Estimates from a network trained on simulations for materials that may not exist (not simulated directly):

Formula & Theory & Remark & Work of separation [J/m²] \\
\hline
cubic BaO(100)/rhombohedral Bi$_2$GeTe$_4$(0001) interface & ML-r2SCAN+rVV10 & this method failed a lab check & 0.34 \\
cubic LuMg(100)/orthorhombic V$_2$MoO$_8$(010) interface & ML-r2SCAN+rVV10 & this method failed a lab check & 5.42 \\
cubic CoSi(111)/rhombohedral TlBiS$_2$(0001) interface & ML-r2SCAN+rVV10 & this method failed a lab check & 1.12 \\
P-43m Cu3TaTe4(100) on I41/a SrZnF4(112) & ML-r2SCAN+rVV10 & this method failed a lab check & 0.53 \\